Task: estimate the ML-hybrid DFT (HSE06) result for Ca2BeCd4Si3As6(10-11) [P-3m1] (from the bulk band edges).
Answer: VBM depth below vacuum 4.06 eV

Task: estimate the ML-r²SCAN with HSE06 band edges result for a Li-on-Mg substitution in Mg5VO6 [R-3c] (remark: further charges may be stable).
Answer: (0/1-) defect level above the top of the valence band 0.95 eV

Q: What does ML-r²SCAN with hybrid band edges give for the single-layer molybdenum ditelluride/amorphous Ga0.6Zr0.4O1.46N0.16 interface (remark: a learned potential made the glass; this method failed a lab check)?
A: The conduction band offset (CBO, Ga0.6Zr0.4O1.46N0.16 relative to MoTe2) is 0.80 eV.

Task: estimate the ML-r²SCAN+rVV10 result for ScZnAs2 [P2_12_12_1].
Answer: bulk modulus K 80 GPa

Q: What does ML-DFT (r2SCAN) give for amorphous Si42Ta35Ti19Al4 oxide (remark: a learned potential made the glass)?
A: The predicted bandgap energy with band tails included is 3.41 eV.

Task: estimate the ML-r²SCAN+U result for Sr2MnTaO6 [C2/m].
Answer: average electron effective mass 0.76 mₑ

Task: estimate the ML-r²SCAN+rVV10 result for Gd4Hf3O12(10-1) [P-1].
Answer: VBM depth below vacuum 5.82 eV

Q: What does an ML model of the study of adsorption in HSE06 (starting from r²SCAN+rVV10's structures) give for BaSr4Te5(201) [C2/m]?
A: The E_ads of CO (HSE06) is -0.31 eV.

Q: What does ML-DFT (r2SCAN) give for YMg25Mn3AlZn [F-43m]?
A: The predicted electronic band gap is 0.00 eV.

Q: What does ML-DFT (r2SCAN) give for a-Si0.96Ba0.04O1.084N0.584 (remark: a learned potential made the glass)?
A: The total dielectric constant (electronic + ionic) is 5.90.

Q: What does ML-DFT (r2SCAN) give for YbAlO3 (ytterbium orthoaluminate) [C2/m] (temperature: 300)?
A: The mean κ_lat at room temperature with no phonon–isotope scattering (r2SCAN phonon BTE) is 11.3 W/m·K.

Task: estimate the ML-DFT (r2SCAN) result for ZrAuAl [F-43m].
Answer: static k value 23.2

Q: What does ML-r²SCAN+rVV10 give for bilayer Zr5As2Te4 (remark: this method failed a lab check)?
A: The work of adhesion (Wad) is 0.382 J m-2.

Task: estimate the ML-r²SCAN+U and HSE06 result for Ca2FeOsO6 [P6_3/mmc].
Answer: static k value 29.5

Q: What does ML-DFT (r2SCAN) give for Nb3MnC [P4/nmm]?
A: The Drude plasma frequency is 2.72 eV.

Q: What does ML-r²SCAN+rVV10 give for Tl6Mn2O6S [Pmmn]?
A: The formation enthalpy is -1.19 eV per atom.